Machine-learning estimates, not calculations

| Compound | Method | Remark | Work of separation [J/m²] |
|---|---|---|---|
| NbIr (110) deposited on TaN (101̄1) (P6̄m2) | ML-predicted r2SCAN+rVV10 | - | 5.34 |
| Pm-3m RbCaF3(110) on I-42d AgInS2(101) | ML-predicted r2SCAN+rVV10 | - | 0.89 |
| Cmce Bi2TeO6(010) on C2/c BiO2(100) | ML-predicted r2SCAN+rVV10 | - | 0.98 |
| Ti (0001) deposited on ZnSe (111)A | ML-predicted r2SCAN+rVV10 | this method failed a lab check: work of separation | 2.35 |